# Machine-learning estimates for real and hypothetical materials

With ML-r²SCAN+rVV10 with HSE06 band edges, we obtain for rhombohedral aluminum fluoride (10-14) on tetragonal SrCu₂O₂(100) a valence offset (film less substrate) of -6.37 eV.
Calculations on the cesium bromide CsBr in Fm-3m with ML-r2SCAN yield an electronic permittivity by r2SCAN of 2.50.
Calculations on the La₃Sn₇/AlGaSb₂(110) interface with ML-r2SCAN yield an interface energy of 0.11 J/m².
With ML-r²SCAN+D4, we obtain for VSbS in Cm a formation energy of -0.63 eV per atom.
Calculations on the (001) surface of LaPSe3S in P-1 (from the bulk band edges) with ML-r²SCAN+rVV10 yield an ionization energy of 6.16 eV.
Calculations on a neutral Al vacancy in Ni15RhAl4 in P4/mmm (Al-rich) with ML-r2SCAN yield a formation energy of 3.34 eV.
With ML-r2SCAN, we obtain for Y₆C₂AsSe₃ in C2/m a formation energy of -1.60 eV per atom.
Calculations on GeSi₂ in P-6m2 with ML-r2SCAN (remark: without LO-TO splitting) yield a highest zone-center phonon of 490 cm⁻¹.
Calculations on the bismuth scandium oxide BiScO₃ in R3c with ML-r²SCAN+rVV10 yield a mean lattice thermal conductivity with one isotope of each element at 300 K by the Boltzmann equation in r2SCAN of 3.6 W/(m K).
With ML-r2SCAN, we obtain for Ca3Ir2As4 in C2/m a bulk modulus of 71 GPa.
Calculations on Cs2LiAg3Ir2F12 in Fm-3m with ML-HSE06 yield an estimated band gap of 3.22 eV.
Calculations on amorphous silicon aluminum magnesium oxide (Si₀.₄₆Al₀.₂₉Mg₀.₂₅O₁.₆₀₅) with ML-HSE06 (remark: a learned potential made the glass) yield an estimated gap with tail states of 5.45 eV.
With ML-r2SCAN, we obtain for ordered ScIn₀.₇₅Ga₀.₂₅ in P4/mmm a phonon-limited resistivity at 300 K of 23.2 μΩ cm.
With ML-r2SCAN, we obtain for ordered PmMg₁.₅Hg₁.₅ in R3m a phonon-limited resistivity at 300 K of 26.2 μΩ cm.
With ML-r²SCAN with hybrid band edges, we obtain for amorphous Y0.7Hf0.3O1.65 on monolayer MoS2 (remark: a learned potential made the glass; this method failed a lab check) an electron barrier of 3.33 eV.
With ML-r²SCAN+rVV10, we obtain for C14H14MnN5O2 in P2/c an electron effective mass of 10.4 electron masses.
With ML-r2SCAN, we obtain for the (110) surface of SrYAgSe₂S in Cmcm (from the bulk band edges) an ionization energy of 5.39 eV.
With ML-r²SCAN+rVV10, we obtain for the (331) surface of Sr₆Ge₂ON in Fm-3m a surface energy of 0.83 J/m².
With ML-r2SCAN, we obtain for a dilute Fe impurity in fcc Zn a heat of solution from its element of 0.48 eV.
Calculations on C₂₀H₂₆N₄NiO₈ in P-1 with ML-r²SCAN+rVV10 yield an electron effective mass of 8.0 electron masses.
With ML-r2SCAN, we obtain for ordered V₃Sn₀.₅Si₀.₅ in Pm-3 a shear modulus of 64 GPa.
With ML-r2SCAN, we obtain for the (131) surface of zirconium phosphide Zr₃P in Cmcm a work function of 3.62 eV.
Calculations on amorphous silicon aluminum strontium oxide (Si₀.₈Al₀.₁₆Sr₀.₀₄O₁.₈₈) with ML-r²SCAN+rVV10 (remark: a learned potential made the glass) yield a formation energy of -3.01 eV/atom.
Calculations on the zinc selenide/indium phosphide interface, (001) orientation, at the in-plane lattice constant of GaAs with ML-HSE06 with spin–orbit coupling (remark: this method failed a lab check) yield a hole barrier from the first layer into the second of -0.57 eV.
Calculations on the Pt₃Si/CdZnTe₂(001) interface with ML-r2SCAN yield an interface energy of 0.73 J/m².
Calculations on the hafnium oxide/largely disordered NiSr interface with ML-r2SCAN (remark: a learned potential made the glass; this method failed a lab check) yield an effective work function of 3.35 eV.
Calculations on a-Ge-B-Ga (24 at.% B and 6 at.% Ga, balance Ge) with ML-r2SCAN (remark: a learned potential made the glass) yield a formation energy of 0.24 eV/atom.
With ML-r²SCAN+rVV10, we obtain for the (100) surface of AuSi₈As₇S₈ in P1 a surface energy of 0.34 J/m².
With ML-optB86b-vdW, we obtain for the (01-12) surface of InSb₂Te₄ in R-3m a work function of 4.52 eV.
Calculations on the (101) surface of Dy₃Sc₂ intermetallic in P4₂/mnm with ML-r2SCAN yield a work function of 3.25 eV.
Calculations on a cubic lanthanum monosulfide (100)/tetragonal thorium oxyselenide (001) stack with ML-r²SCAN+rVV10 with HSE06 band edges (remark: this method failed a lab check) yield an electron barrier of -0.44 eV.
With ML-r2SCAN, we obtain for the indium tantalum oxide InTaO₄ in Pnc2 a mean lattice thermal conductivity with one isotope of each element at 300 K by the Boltzmann equation in r2SCAN of 11.0 W/(m K).